Estimates, from a fitted model

Columns: ML-estimated direct gap [electron volts]; ML-estimated volume per atom [Å³]; ML-estimated Debye temperature [K]; ML-estimated compression modulus [gigapascals]; ML-estimated bandgap [electron volts]
Bi4Te3SeI4 0.9 36 128 22 0.52
Si0.96Ti0.04 1.2 19.7 581 90 0.74
SnTl2BaS4 2.5 28 165 25 2.20
Bi8Rb2O13 3.1 18.5 199 34 2.76
AgHoSrSe3 (Pnma, No. 62) 2.4 25 217 52 2.17
BiMn3S3 1.4 21 223 44 1.43
SbAsSO2 (R3m, No. 160) 3.0 18.4 223 23 2.85
RbBaAsS4 3.0 29 183 21 2.93
AgNiDyO3 2.7 12.8 312 130 2.48
Cd0.5Zn0.5O 2.4 12.9 340 130 2.72
Yb2Te2S 0.9 28 175 52 1.01
Fe1.7Ga0.3SiO4 2.8 10.9 526 150 2.97
Na1.6Li0.4CN2 (C2/m, No. 12) 5.0 13.1 410 41 4.46
Gd6MgTe10 1.0 31 197 50 0.98
Al0.2In0.8As 1.1 27 261 62 0.84
BRhO3 2.3 9.0 643 210 2.46
Cu0.15Ca0.85TiO3 2.9 11.2 624 170 2.46
Cd2Sm2CaTe4Se2 1.6 30 182 39 1.48
CuErCaTe3 1.4 28 188 41 1.28
Pr2CaO4 5.1 15.3 398 110 4.72
CuYb3As2S2 0.72 21 239 77 0.73
Li2Sc3Cr3O10 3.6 10.2 625 160 3.09
Ag5EuO8 0.78 13.0 286 120 0.88
IrGe3As3 (Cm, No. 8) 1.1 19.3 344 110 0.83